amorphous 88.9GeO2-7.8Lu2O3-3.3Bi2O3 (mol%) | ML-r2SCAN with HSE06's shift (remark: a learned potential made the glass; this method failed a lab check) | estimated E_Tauc 4.5 eV